Machine-learning estimates, not calculations

CoSi(100) [P2_13]/Ta2N(0001) [P-31m] interface / ML-estimated r2SCAN+rVV10 / work of separation 4.86 J m-2
CaGeN2(001) [I-42d]/Ag2ZnSnS4(001) [I-42m] interface / ML-estimated r2SCAN+rVV10 / work of separation 1.2 J m-2
PdCoO2(0001) [R-3m]/Fe4N(111) [Pm-3m] interface / ML-estimated r2SCAN+rVV10 / work of separation 5.76 J m-2
Pm-3m ScPt3(100) on F-43m AlAs(110) / ML-estimated r2SCAN+rVV10 (remark: this method failed a lab check: work of separation) / work of separation 2.63 J m-2
Sr2Ru3O10(100) [C2/m]/Bi3Se4(0001) [R-3m] interface / ML-estimated r2SCAN+rVV10 / work of separation 0.29 J m-2
Rb2PtCl6(110) [Fm-3m]/InSe(0001) [P6_3/mmc] interface / ML-estimated r2SCAN+rVV10 / work of separation 0.14 J m-2
Ga(010) in contact with ZnWO4(010) / ML-estimated r2SCAN+rVV10 (remark: this method failed a lab check: a work of adhesion's change between two substrates) / work of separation 0.54 J m-2
InS(100) [Pnnm]/ThO2(110) [Fm-3m] interface / ML-estimated r2SCAN+rVV10 / work of separation 0.57 J m-2